Estimates for ideal, clean interfaces

1. hexagonal Co(10-10)/Ag2ZnSiS4(010): ML-r²SCAN+rVV10 (remark: this method failed a lab check: work of separation) work of separation W_sep 1.57 J/m^2